amorphous phosphorus tellurium oxide (Te/(P+Te) = 0.38)
functional: ML-r2SCAN
remark: a learned potential made the glass
static relative permittivity: 12.4

amorphous silicon lanthanum aluminum oxide (La/(Si+La+Al) = 0.4, Al/(Si+La+Al) = 0.09)
functional: ML-r2SCAN
remark: a learned potential made the glass
static relative permittivity: 12.1

amorphous Ge–Sb–Se (21 at.% Ge, 8 at.% Sb and 71 at.% Se)
functional: ML-r2SCAN
remark: a learned potential made the glass
static relative permittivity: 9.9

amorphous hafnium zirconium aluminum silicon oxide (Zr/(Hf+Zr+Al+Si) = 0.18, Al/(Hf+Zr+Al+Si) = 0.15, Si/(Hf+Zr+Al+Si) = 0.1)
functional: ML-r2SCAN
remark: a learned potential made the glass
static relative permittivity: 16.6

amorphous tantalum indium oxide (In/(Ta+In) = 0.24)
functional: ML-r2SCAN
remark: a learned potential made the glass
static relative permittivity: 17.9

amorphous zirconium yttrium lanthanum oxide (Y/(Zr+Y+La) = 0.27, La/(Zr+Y+La) = 0.16)
functional: ML-r2SCAN
remark: a learned potential made the glass
static relative permittivity: 22.8

amorphous gallium zinc silicon indium oxide (Zn/(Ga+Zn+Si+In) = 0.26, Si/(Ga+Zn+Si+In) = 0.19, In/(Ga+Zn+Si+In) = 0.15)
functional: ML-r2SCAN
remark: a learned potential made the glass
static relative permittivity: 10.6

amorphous titanium zinc niobium oxide (Zn/(Ti+Zn+Nb) = 0.36, Nb/(Ti+Zn+Nb) = 0.25)
functional: ML-r2SCAN
remark: a learned potential made the glass
static relative permittivity: 23.7

amorphous titanium gallium zirconium oxide (Ga/(Ti+Ga+Zr) = 0.4, Zr/(Ti+Ga+Zr) = 0.17)
functional: ML-r2SCAN
remark: a learned potential made the glass
static relative permittivity: 19.9

amorphous W27As40Se17Ag16
functional: ML-r2SCAN
remark: a learned potential made the glass
static relative permittivity: 19.8

amorphous AlZrHfYON (18.5 at.% Al, 10.2 at.% Zr, 8.7 at.% Hf, 2 at.% Y, 44.9 at.% O and 15.8 at.% N)
functional: ML-r2SCAN
remark: a learned potential made the glass
static relative permittivity: 17.1

amorphous MgSiWON (31.4 at.% Mg, 6.2 at.% Si, 6.6 at.% W, 40.2 at.% O and 15.6 at.% N)
functional: ML-r2SCAN
remark: a learned potential made the glass
static relative permittivity: 11.3

amorphous indium tin magnesium oxide (Sn/(In+Sn+Mg) = 0.15, Mg/(In+Sn+Mg) = 0.08)
functional: ML-r2SCAN
remark: a learned potential made the glass
static relative permittivity: 15.6

amorphous Sn59Al32In9 oxide
functional: ML-r2SCAN
remark: a learned potential made the glass
static relative permittivity: 13.1

amorphous Ge–Sb–Se (22 at.% Ge, 40 at.% Sb and 38 at.% Se)
functional: ML-r2SCAN
remark: a learned potential made the glass
static relative permittivity: 28.3

amorphous hafnium zirconium barium oxide (Zr/(Hf+Zr+Ba) = 0.37, Ba/(Hf+Zr+Ba) = 0.12)
functional: ML-r2SCAN
remark: a learned potential made the glass
static relative permittivity: 19.4

amorphous Al71C25Ti4 oxide
functional: ML-r2SCAN
remark: a learned potential made the glass
static relative permittivity: 7.9

amorphous Ag68Ta18Al14 oxide
functional: ML-r2SCAN
remark: a learned potential made the glass
static relative permittivity: 16.6

amorphous Ag–As–Sb–Se (16 at.% Ag, 26 at.% As, 18 at.% Sb and 40 at.% Se)
functional: ML-r2SCAN
remark: a learned potential made the glass
static relative permittivity: 23.7

amorphous Si0.238B0.27N0.492:H (37 at.% H, mass density 2.492 g cm⁻³)
functional: ML-r2SCAN
remark: a learned potential made the glass
static relative permittivity: 7.35

amorphous In37Ta32Zr19Sn12 oxide
functional: ML-r2SCAN
remark: a learned potential made the glass
static relative permittivity: 18.3

amorphous Hf77Nb23 oxynitride with 35% N
functional: ML-r2SCAN
remark: a learned potential made the glass
static relative permittivity: 25.1

amorphous Ge–As–Sb–Se (18 at.% Ge, 30 at.% As, 22 at.% Sb and 30 at.% Se)
functional: ML-r2SCAN
remark: a learned potential made the glass
static relative permittivity: 20.6

amorphous AlZrSiON (22.9 at.% Al, 12.1 at.% Zr, 3.9 at.% Si, 50.7 at.% O and 10.4 at.% N)
functional: ML-r2SCAN
remark: a learned potential made the glass
static relative permittivity: 13.2